Estimated by a model fitted to DFT

monoclinic hafnium oxide [P2_1/c, #14], O vacancy next to the Na interstitial; surrogate HSE06 hybrid DFT; binding energy of the complex for Fermi level at the conduction band minimum (energy cost of separating the pair) 1.27 eV
4H-SiC [P63mc], Fe on Si's site next to Pt on C's site; estimated HSE06 hybrid DFT; binding energy of the complex for Fe_{Si}¹⁻ + Pt_{C}¹⁻ → (Fe_{Si}–Pt_{C})²⁻ (energy cost of separating the pair) 1.11 eV
alpha-alumina, As incorporated on the Al sublattice next to La incorporated on the Al sublattice; ML-estimated HSE06 hybrid DFT; binding energy of the complex for Fermi level at the conduction band minimum (energy cost of separating the pair) 0.78 eV
silicon, substitutional Ge atom next to the Mn interstitial; ML-estimated HSE06 hybrid DFT; binding energy of the complex for Ge_{Si}⁰ + Mn_{i}²⁺ → (Ge_{Si}–Mn_{i})²⁺ (energy cost of separating the pair) -0.01 eV
alpha-quartz SiO2 [P3221], As on O's site next to Ge on Si's site; ML-HSE06 hybrid DFT; binding energy of the complex for neutral defects (energy cost of separating the pair) 0.73 eV
monoclinic zirconia, N incorporated on the O sublattice next to the Ni interstitial; surrogate HSE06 hybrid DFT; binding energy of the complex for N_{O}⁴⁺ + Ni_{i}³⁺ → (N_{O}–Ni_{i})⁷⁺ (energy cost of separating the pair) -1.38 eV
HfZrO4 [Pc], S on O's site next to a vacancy of Hf, an ordered alloy; ML-HSE06 hybrid DFT; binding energy of the complex for S_{O}²⁺ + V_{Hf}⁴⁻ → (S_{O}–V_{Hf})²⁻ (energy cost of separating the pair) 3.9 eV